Mg4Al3In4GaSe16 (Imma), Se vacancy | ML-r2SCAN+rVV10 with HSE06 band edges (remark: further charges may be stable) | (+1/0) level relative to the valence band maximum 1.3 eV
Sr3BeSb2O9 (P63/mmc), Sb vacancy | ML-r2SCAN with HSE06 band edges (remark: further charges may be stable) | (+1/0) level relative to the valence band maximum 1.3 eV
CdCu2GeS2Te2 (C2), Cu-site Mg | ML-HSE (remark: further charges may be stable) | (+1/0) level relative to the valence band maximum 1.0 eV
BeCdP4Si2 (I-4), Be-site Al | ML-DD-RSH-CAM (remark: further charges may be stable) | (+1/0) level relative to the valence band maximum 2.1 eV